Machine-learning estimates, not calculations

formula & method & remark & work of separation [J/m²] \\
\hline
Im-3m Fe(110) on F-43m SiC(110) & estimated r2SCAN+rVV10 & this method failed a lab check: work of separation & 3.98 \\
P-6m2 ZrTe(11-20) on Fddd TiSi2(010) & estimated r2SCAN+rVV10 & - & 1.94 \\
β-Co(100) on a tetragonal Mo2N(001) substrate & estimated r2SCAN+rVV10 & - & 3.52 \\
TiSi2(010) [Cmcm] on a cubic Pd3Sn(100) substrate & estimated r2SCAN+rVV10 & - & 4.15 \\
R-3m NaLuS2(10-14) on Pnma CaSnO3(001) & estimated r2SCAN+rVV10 & - & 0.91 \\
I4/mmm Pa(110) on F-43m GaP(110) & estimated r2SCAN+rVV10 & this method failed a lab check: work of separation & 2.38 \\
face-centered cubic Au(111) on a rhombohedral RbPrSe2(0001) substrate & estimated r2SCAN+rVV10 & this method failed a lab check: work of separation & 0.47 \\
cubic Ir3Ge7(100) on a half-Heusler DyNiSb(100) substrate & estimated r2SCAN+rVV10 & this method failed a lab check: work of separation & 2.27 \\
P-3m1 CaI2(0001) on P-3m1 Sm2O2S(0001) & estimated r2SCAN+rVV10 & - & 0.26 \\
bcc Cr(110) on a rhombohedral B6As(10-11) substrate & estimated r2SCAN+rVV10 & this method failed a lab check: work of separation & 3.86 \\
tetragonal MnGa(001) on a cubic ZrOS(110) substrate & estimated r2SCAN+rVV10 & this method failed a lab check: work of separation & 1.86 \\
cubic BaSe(100) on a cubic GeTe(100) substrate & estimated r2SCAN+rVV10 & - & 0.43 \\
C2/m CuAl(11-2) on P63/mmc MoSe2(0001) & estimated r2SCAN+rVV10 & this method failed a lab check: work of separation & 0.7 \\
cubic TiPtSn(100) on a cubic KMgF3(100) substrate & estimated r2SCAN+rVV10 & - & 0.44 \\
TaN(10-10) [P-6m2] on a CsCl-type YAg(110) substrate & estimated r2SCAN+rVV10 & - & 2.44 \\
α-Ti3AlC2(0001) on a cubic RuAl(111) substrate & estimated r2SCAN+rVV10 & - & 5.44 \\
cubic LuRh2(100) on a cubic Si(100) substrate & estimated r2SCAN+rVV10 & this method failed a lab check: work of separation & 4.73 \\
tetragonal BaNb4O6(001) on a tetragonal Cu2HgSiTe4(001) substrate & estimated r2SCAN+rVV10 & this method failed a lab check: work of separation & 0.97 \\
body-centered cubic K(110) on a tetragonal NiSi3P4(102) substrate & estimated r2SCAN+rVV10 & this method failed a lab check: work of separation & 1.2 \\
orthorhombic Ta5B6(010) on a L12-ordered CuAu3(110) substrate & estimated r2SCAN+rVV10 & - & 3.32 \\
cubic Cu3Au(110) on a rutile-type IrO2(100) substrate & estimated r2SCAN+rVV10 & - & 2.35 \\
Pnma SrSnO3(001) on Fddd Ag2SeO4(011) & estimated r2SCAN+rVV10 & - & 1.34 \\
tetragonal CuGaSe2(110) on a rhombohedral TiNb3O6(10-11) substrate & estimated r2SCAN+rVV10 & - & 0.96 \\
interface between Al(111) and TeO2(101) (paratellurite structure) & estimated r2SCAN+rVV10 & this method failed a lab check: a work of adhesion's change between two substrates & 2.55 \\
tetragonal FeNi(101) on a cubic Mg3NF3(100) substrate & estimated r2SCAN+rVV10 & this method failed a lab check: work of separation & 1.68 \\
hexagonal ZnO(10-10) on a rhombohedral La2GeI2(0001) substrate & estimated r2SCAN+rVV10 & - & 0.34 \\
tetragonal CoPt(001) on a L12 VRh3(110) substrate & estimated r2SCAN+rVV10 & - & 5.13 \\
I4/m Nb5Te4(110) on Fm-3m YH2(111) & estimated r2SCAN+rVV10 & - & 0.99 \\
cubic ZrRh3(100) on a rhombohedral CuGaO2(01-12) substrate & estimated r2SCAN+rVV10 & this method failed a lab check: work of separation & 2.03 \\
Pnma LaGaO3(100) on F-43m ZnS(110) & estimated r2SCAN+rVV10 & - & 1.3 \\
Pm-3m RuAl(110) on P21/c SrBiO3(010) & estimated r2SCAN+rVV10 & this method failed a lab check: work of separation & 2.95 \\
P63/mmc Hf(10-11) on P63/mmc Ti3SiC2(10-12) & estimated r2SCAN+rVV10 & - & 4.04 \\